Output of a DFT surrogate for real and hypothetical materials (not first-principles results)

Q: What does an ML model of an optimally tuned hybrid with spin-orbit coupling give for Mn2Sc2S5 (space group P21)?
A: The estimated VBM–CBM gap is 2.44 eV.

Q: What does ML-r2SCAN meta-GGA give for PdAlFe2 (space group Cmcm)?
A: The compression modulus is 157 GPa.

Q: What does an ML model of a learned potential give for melt-quenched amorphous Si₀.₈₉Ti₀.₁₁Ox?
A: The density (d) is 2.23 g/cm³.

Task: estimate the ML-r²SCAN+rVV10 result for SrNaAs (10-10) (space group P63/mmc).
Answer: surface formation energy 0.68 J/m²

Q: What does ML-r²SCAN+rVV10 with HSE06 band edges give for P212121 Ag2SiO3(010) on top of P4/nmm BiOBr(001)?
A: The valence band offset ΔEv (positive if lower in BiOBr) is 1.90 eV.

Q: What does ML-r2SCAN meta-GGA give for a neutral Al vacancy in Al4Ga6O15 (space group R3) (Al-rich)?
A: The E_f is 12.52 eV.

Task: estimate the ML-r2SCAN meta-GGA result for Y7CuOs16C48 (space group P1).
Answer: shear elastic modulus 110 GPa

Task: estimate the ML model of a dielectric-dependent hybrid + spin-orbit coupling result for the interface of BiScO3 with NaTaO3, coherently strained to (001)-oriented La0.5Y0.5ScO3 (remark: this method failed a lab check).
Answer: conduction band offset ΔEc (positive if lower in BiScO3) -0.22 eV

Q: What does ML-r²SCAN+rVV10 with HSE06 band edges give for F-43m InSb(110) on top of Fm-3m KCl(100)?
A: The valence band offset ΔEv (positive if lower in KCl) is 3.33 eV.

Task: estimate the ML-r²SCAN+rVV10 with HSE06 band edges result for P-3m1 Nd2O3(0001) on Fm-3m PbTe(110) (remark: 4f levels left out).
Answer: valence band offset ΔEv (positive if lower in PbTe) -2.26 eV

Task: estimate the ML-r2SCAN meta-GGA result for Hf2Pd on Si(110), with segregated B.
Answer: energy per unit interface area 0.27 J/m²

Q: What does ML-r2SCAN meta-GGA give for Lu2GeO5 (space group Pc)?
A: The heat of formation is -3.13 eV/atom.